Surrogate-model predictions (not simulated directly).

| formula | symmetry | case | theory | remark | result |
|---|---|---|---|---|---|
| TiZr2C3 | P-3m1 | (10-12) surface | ML-LDA | - | surface energy γ 1.90 J m-2 |
| V₅Pd₆Sn | P-1, no. 2 | - | ML-r2SCAN | - | predicted electronic band gap 0.00 eV |
| melt-quenched amorphous Hf₀.₇₈P₀.₁₅La₀.₀₇O₂.₀₄ | - | - | ML-r2SCAN with HSE06's shift | a learned potential made the glass; this method failed a lab check | predicted E_g (Tauc) 5.68 eV |
| Ca₃(PO₄)₂ | R-3m, no. 166 | Pd_Ca | ML-DD-RSH-CAM | further charges may be stable | (0/1-) CTL above the VBM 5.38 eV |
| melt-quenched amorphous hafnium lutetium lanthanum oxynitride (Lu/(Hf+Lu+La) = 0.27, La/(Hf+Lu+La) = 0.09, N/(N+O) = 0.5) | - | - | ML-r2SCAN+rVV10 | a learned potential made the glass | mass density (ρ) 9.52 g/cc |
| Fe₈Co | I4/mmm, no. 139 | - | ML-r2SCAN | - | electron-phonon resistivity at 300 K 8.4 μΩ·cm |
| TcAs₈O₁₈ | C2/c, no. 15 | - | ML-r2SCAN | - | effective mass of holes 11.9 m_0 |
| film of Co(0001) on SiO₂(001) (α-cristobalite type) | - | - | ML-r2SCAN+rVV10 with HSE06 band edges | - | n-SBH 3.40 eV |